Estimated by a model fitted to DFT

CoAl (110)/BN (110) (zinc blende structure) | ML-r2SCAN+rVV10 (remark: this method failed its lab check) | reversible work per unit area to separate the interface into two free surfaces 2.08 J/m²
PtSb (101̄0) [P6₃/mmc]/Na₂Se (111) [Fm3̄m] interface | ML-r2SCAN+rVV10 (remark: this method failed a lab check: work of separation) | work per unit area to separate the interface into two free surfaces 0.43 J/m²
Nb₃B₂ (110) [P4/mbm]/CuAl (112̄) [C2/m] interface | ML-r2SCAN+rVV10 | work per unit area to separate the interface into two free surfaces 3.97 J/m²
Zr₅Te₆ (101̄1) [P3̄m1]/Al₂O₃ (011̄2) [R3̄c] interface | ML-r2SCAN+rVV10 (remark: this method failed a lab check: work of separation) | work per unit area to separate the interface into two free surfaces 0.64 J/m²
TbTe (100) [Fm3̄m]/Tm (101̄1) [P6₃/mmc] interface | ML-r2SCAN+rVV10 | work per unit area to separate the interface into two free surfaces 1.59 J/m²
Cu₃Sn (021) [Pmmn]/IrSi (101) [Pnma] interface | ML-r2SCAN+rVV10 | work per unit area to separate the interface into two free surfaces 2.39 J/m²
La₂Zr₂O₇ (110) [Fd3̄m]/YF₃ (010) [Pnma] interface | ML-r2SCAN+rVV10 | work per unit area to separate the interface into two free surfaces 0.8 J/m²
I4/mmm In(110) on Fm-3m PtIn2(110) | ML-r2SCAN+rVV10 | work per unit area to separate the interface into two free surfaces 1.47 J/m²
KPrO₂ (101̄4) [R3̄m]/Sc₄C₃ (110) [I4̄3d] interface | ML-r2SCAN+rVV10 | work per unit area to separate the interface into two free surfaces 1.27 J/m²
PdTe₂ (0001) [P3̄m1]/BaZnOS (110) [Cmcm] interface | ML-r2SCAN+rVV10 (remark: this method failed a lab check: work of separation) | work per unit area to separate the interface into two free surfaces 0.6 J/m²
NbP (101) [I4₁md]/Sr₂NBr (0001) [R3̄m] interface | ML-r2SCAN+rVV10 (remark: this method failed a lab check: work of separation) | work per unit area to separate the interface into two free surfaces 0.32 J/m²
Pt (110) [Fm3̄m]/PdCoO₂ (0001) [R3̄m] interface | ML-r2SCAN+rVV10 | work per unit area to separate the interface into two free surfaces 4.24 J/m²
TiSb₂ (110) [I4/mcm]/FeAl₆ (001) [Cmcm] interface | ML-r2SCAN+rVV10 | work per unit area to separate the interface into two free surfaces 2.05 J/m²
YPt₃ (110) [Pm3̄m]/Sr₂SnS₄ (010) [Ama2] interface | ML-r2SCAN+rVV10 (remark: this method failed a lab check: work of separation) | work per unit area to separate the interface into two free surfaces 1.67 J/m²
Mo (110) [Im3̄m]/IrSi (011) [Pnma] interface | ML-r2SCAN+rVV10 | work per unit area to separate the interface into two free surfaces 4.2 J/m²
I4/mmm TiGa3(112) on P63/mcm Ta5N6(10-10) | ML-r2SCAN+rVV10 | work per unit area to separate the interface into two free surfaces 3.55 J/m²